Estimated by a model fitted to DFT

polar orthorhombic hafnium(IV) oxide (#29), Lu-Ta pair (LuHf–TaHf)
functional: ML-DFT-HSE06
pairing energy for Lu_Hf′ + Ta_Hf^{•} -> (Lu_Hf–Ta_Hf)^{×} (positive = bound): 0.26 eV

4H-SiC (P63mc), B on Si's site next to Bi on C's site
functional: ML-DFT-HSE06
pairing energy for neutral pair from neutral constituents (positive = bound): 4.49 eV

θ-aluminum(III) oxide, F-In pair (FO–InAl)
functional: ML-estimated DFT-HSE06
pairing energy for F_O^{•} + In_Al^{×} -> (F_O–In_Al)^{•} (positive = bound): 0.15 eV

2H-aluminium nitride, Ca-Ni pair (CaAl–NiAl)
functional: surrogate DFT-HSE06
pairing energy for neutral pair from neutral constituents (positive = bound): 0.55 eV

elemental silicon-I, Li-Na pair (Li_i–Na_i)
functional: surrogate DFT-HSE06
pairing energy for neutral pair from neutral constituents (positive = bound): 0 eV